According to ML-DFT (r2SCAN), Y2Al2In9Pt10 (space group Pm) has a resistivity times mean free path along worst axis of 41 ×10⁻¹⁶ Ω m².

At the ML-DFT (r2SCAN) level, OsWSc (space group Cmcm, orthorhombic) shows a Debye temperature of 350 K.